# Approximate values from a learned model for known or invented materials (not first-principles results)

ML-r²SCAN predicts that CaLa8Pd6 (space group R-3) has a hyperbolic bandwidth of 0.000 eV.

ML-r²SCAN predicts that Dy2GeO5 (space group C2/c) has a m_dh* of 6.0 m_e.